Wherever a method is named below, the value is a machine-learned estimate of what it would give, not a calculation or measurement. Some random noise has been added.

Evaluating the binding energy (positive if they attract) (between neutral defects) for Ba at the Si position paired with the vanadium interstitial in zinc-blende SiGe (#216, ordered alloy phase) with estimated HSE06 hybrid DFT gives about 2.7 eV.
Modelling one Mn atom in an interstitial position trapped by the vacancy-dopant cluster In2V in Si with estimated HSE06 hybrid DFT, one finds that the neutral-interstitial binding energy is 2.2 eV.
Question: For a Fe–N defect pair (Fe(i)–N(i)) in silicon (Si), what is the binding energy (positive if they attract) (between neutral defects) in estimated HSE06 hybrid DFT? Answer: about 1.7 eV.
What does estimated HSE06 hybrid DFT give for the binding energy (positive if they attract) (between neutral defects) of interstitial Pd next to interstitial Ta in diamond cubic Si (Fd-3m)? about 1.13 eV.
According to estimated HSE06 hybrid DFT, the E_bind (isolated defects minus complex) for neutral pair from neutral constituents for B_Ge–Fe_i in diamond-cubic germanium (No. 227) equals 1.5 eV.
